ML-r2SCAN predicts that a-Zr43Ni14B43 (at.%) (remark: a learned potential made the glass; the modulus is about 15% above a fully relaxed glass's) has a Young's modulus of 163 GPa.
ML-r²SCAN+rVV10 predicts that a-Sb4Se96 (at.%) (remark: a learned potential made the glass) has a Young's modulus of 11.9 GPa.
ML-r2SCAN predicts that Co73B15P12 metallic glass (at.%) (remark: a learned potential made the glass; the modulus is about 15% above a fully relaxed glass's) has a Young's modulus of 175 GPa.
ML-r²SCAN+rVV10 gives amorphous O82Cu18 oxide (remark: a learned potential made the glass) a Young's modulus of 42.7 GPa.